Estimates, from a fitted model

Columns: ML-estimated enthalpy of formation [eV/at.]; ML-estimated atomic volume [Å^3]; ML-estimated shear modulus [GPa]
GeRh2Cu = -0.42 13.14 71
Ti2B = -0.57 12.79 113
AsSbTe = -0.08 28.1 21.6
Ca2Cu = -0.10 30.7 11.6
Pb2AlI7 = -0.67 41.4 6.0
Sn2Os (space group Fddd) = -0.01 19.92 66
InAgC2 = 0.61 16.34 40.6